Machine-learning estimates, not calculations

| formula | functional | remark | work of separation [J/m²] |
|---|---|---|---|
| film of rock-salt ThP(100) on hexagonal LaZn5(10-10) | surrogate r2SCAN+rVV10 | - | 1.87 |
| film of cubic CuI(110) on TiO2(110) (P42/mnm) | surrogate r2SCAN+rVV10 | - | 0.26 |
| I4/mcm CuAl2(101) on P-31c Ti6O(10-10) | surrogate r2SCAN+rVV10 | - | 3.86 |
| film of rutile RuO2(100) on monoclinic Pd7Se2(001) | surrogate r2SCAN+rVV10 | - | 1.33 |
| Fm-3m TaN(100) on F-43m GaN(100) | surrogate r2SCAN+rVV10 | this method failed a lab check: work of separation | 4.46 |
| film of hexagonal Ru(10-11) on orthorhombic Fe3C(010) | surrogate r2SCAN+rVV10 | - | 5.21 |
| film of δ-NbN(100) on half-Heusler YPtSb(100) | surrogate r2SCAN+rVV10 | this method failed a lab check: work of separation | 1.28 |
| film of rock-salt HgPo(100) on orthorhombic BaPd(010) | surrogate r2SCAN+rVV10 | - | 1.98 |
| film of WC-type ZrTe(10-11) on tetragonal YSi2(101) | surrogate r2SCAN+rVV10 | - | 1.94 |
| C2/m Nb2Se(001) on Pnnm Ti2Se(100) | surrogate r2SCAN+rVV10 | - | 2.15 |
| film of cubic TiC(100) on monoclinic HfS3(001) | surrogate r2SCAN+rVV10 | this method failed a lab check: work of separation | 0.46 |
| film of tetragonal Sn(110) on rhombohedral Ni3S2(21-31) | surrogate r2SCAN+rVV10 | - | 1.07 |